Estimated by a model fitted to DFT

We ran ML-estimated r²SCAN+rVV10 on Cmcm ScGe(010) on P4/mmm CuAu(110) and found that its separation work is 2.36 J/m2.
We ran ML-estimated r²SCAN+rVV10 on the cubic V (111)/cubic BN (110) interface (remark: this method failed a lab check: work of separation) and found that its separation work is 3.14 J/m2.